ML estimates for known or invented materials (not first-principles results):

1. tetragonal ordered AgIn<sub>0.5</sub>Ga<sub>0.5</sub>Te<sub>2</sub> in I-4, Ga-site vanadium: ML-DD-RSH-CAM (remark: further charges may be stable) ε(0/-) − E<sub>v</sub> 0.90 eV
2. tetragonal Nb<sub>5</sub>Ge<sub>3</sub>(110) covered by fcc Ag(100): ML-r²SCAN+rVV10 (remark: this method failed a lab check) work per unit area to separate the interface into two free surfaces 2.67 J m⁻²
3. Sr3MnNb2O9 in P-3m1: ML-r²SCAN+U (remark: without LO-TO splitting) highest Γ-point phonon frequency 845 cm-1
4. monoclinic LiGaSi<sub>2</sub>N<sub>4</sub> in Pc: ML-r2SCAN isotropic average of the lattice thermal conductivity tensor at room temperature without isotopic disorder (phonon Boltzmann equation, r2SCAN meta-GGA) 73 W/mK
5. orthorhombic TeO<sub>2</sub>(OH)<sub>2</sub>(0 4 1) surface in Cmce, from the bulk band edges: ML-r²SCAN+rVV10 ionization potential 8.12 eV
6. orthorhombic CuScSnS<sub>4</sub> in Imma: ML-HSE06 with spin-orbit coupling where it matters, over all directions m<sub>e</sub>* 0.29 mₑ
7. rhombohedral Mg<sub>3</sub>B<sub>2</sub> in R-3m: ML-r2SCAN ρ(300 K) 8.1 uOhm cm
8. orthorhombic BiCo<sub>2</sub>(0 2 1) surface in Cmcm: ML-r2SCAN surface energy per unit area 0.39 J m⁻²